{"formula": "fcc Sc", "case": "(100)-oriented surface", "xc": "ML-r²SCAN", "surface energy [J/m²]": 1.18}
{"formula": "Sn3W/amorphous ZrO2 stack", "xc": "ML-r²SCAN", "remark": "a learned potential made the glass", "unrelaxed work of separation [J/m²]": 0.49}
{"formula": "Pt3In–AlN (000-1) interface", "xc": "ML-r²SCAN", "interface energy [J/m²]": 1.68}
{"formula": "NbAsO4", "sg": "P321, no. 150", "xc": "ML-HSE06", "electronic permittivity": 4.25}
{"formula": "β-Al0.25In0.5Ga1.25O3/β-In0.5Ga1.5O3 on β-Al0.25Ga1.75O3(010)", "xc": "an ML model of a dielectric-dependent hybrid + SOC", "remark": "this method failed a lab check", "hole barrier from the first layer into the second [eV]": 0.10}
{"formula": "Au", "case": "isolated S solute atom", "xc": "ML-r²SCAN", "heat of solution from its element [eV]": 1.44}
{"formula": "Ca4Fe2SbMoO12", "sg": "P2_1/m, no. 11", "xc": "ML-r²SCAN", "energy of formation [eV per atom]": -2.45}
{"formula": "YBiAl2O6", "sg": "P21/c", "case": "Bi vacancy", "xc": "ML-HSE06", "remark": "further charges may be stable", "transition level above valence band (0/-1) [eV]": 0.80}
{"formula": "amorphous BaO–Al2O3–P2O5 (58.2 mol% BaO, 26.2 mol% Al2O3, 15.6 mol% P2O5)", "xc": "ML-r²SCAN+rVV10", "remark": "a learned potential made the glass", "density [g/cm³]": 4.10}
{"formula": "Ta2Ge4PdPt3", "sg": "P4/mbm, no. 127", "case": "(210)-oriented surface", "xc": "ML-r²SCAN", "work function [eV]": 4.65}
{"formula": "amorphous As24Sb12Te64 (at.%)", "xc": "ML-r²SCAN+D3", "remark": "a learned potential made the glass", "formation energy [eV/atom]": 0.09}
{"formula": "Ca2Cu3FeAl4 intermetallic", "sg": "P-4m2, no. 115", "xc": "ML-r²SCAN", "plasma frequency [eV]": 3.53}
{"formula": "In0.75Al0.25As/GaSb on In0.75Al0.25As(001)", "xc": "ML-HSE06 + SOC", "remark": "this method failed a lab check", "electron barrier from the first layer into the second [eV]": 0.69}
{"formula": "Os3Ir/amorphous HfSiO4 stack", "xc": "ML-r²SCAN", "remark": "a learned potential made the glass", "unrelaxed work of separation [J/m²]": 1.09}
{"formula": "Cd2Sr3P2Se2", "sg": "R-3m, no. 166", "xc": "ML-r²SCAN+rVV10", "hole mass [m_e]": 0.55}
{"formula": "Pd3Co4Sr intermetallic", "sg": "P4/mmm, no. 123", "xc": "ML-r²SCAN", "shear modulus [GPa]": 41.8}
{"formula": "VCuCoAl intermetallic", "sg": "P4mm, no. 99", "xc": "ML-r²SCAN", "bulk modulus [GPa]": 163}
{"formula": "Ba12Ca18Ni5Rh5 intermetallic", "sg": "C2/m, no. 12", "xc": "ML-r²SCAN", "predicted band gap [eV]": 0.00}
{"formula": "MoAl2S2O4", "sg": "P4_2/mnm, no. 136", "xc": "ML-HSE06", "energy of formation [eV per atom]": -2.00}
{"formula": "silver zinc indium sulfide (AgZn2InS4)", "sg": "I-42m, no. 121", "case": "Al on the Zn site (Al_Zn)", "xc": "ML-r²SCAN with HSE06 band edges", "remark": "further charges may be stable", "transition level above valence band (+1/0) [eV]": 2.16}
{"formula": "Cr3La/amorphous Al2O3 stack", "xc": "ML-r²SCAN", "remark": "a learned potential made the glass; this method failed a lab check", "effective work function [eV]": 3.40}
{"formula": "vanadium molybdenum antimonide (VMo2Sb)", "sg": "P4_2/mmc, no. 131", "case": "(112)-oriented surface", "xc": "ML-r²SCAN", "work function [eV]": 4.10}
{"formula": "ZrPt3", "sg": "Pmmn", "case": "Zr and Pt on each other's sites, charge: 0", "xc": "ML-r²SCAN", "energy to exchange two nearby atoms [eV]": 2.81}
{"formula": "scandium gallium arsenide (Sc6GaAs2)", "sg": "P-62m, no. 189", "xc": "ML-r²SCAN", "plasma frequency [eV]": 1.88}